Surrogate-model predictions

Compound, Space group, System, Theory, Migration barrier [eV]
monoclinic ZrO₂, #14, "Zn hopping between interstitial positions, neutral charge state", surrogate HSE06 hybrid DFT, 1.97
GaSb, -, "Ga-vacancy-assisted migration of Ga-site Zr, 2- charge state", ML-estimated r2SCAN meta-GGA, 1.81
corundum Al₂O₃, #167, "Al-vacancy-assisted migration of Al-site Fe, 2+ charge state", surrogate r2SCAN meta-GGA, 2.88
diamond-cubic C, #227, "Al hopping between interstitial positions, 1- charge state", ML-predicted HSE06 hybrid DFT, 3.59